Output of a DFT surrogate (not first-principles results).

[ML-DFT-r2SCAN] Sm2SrSi2 (P4/mbm): density of states at the Fermi level = 0.395 per eV per atom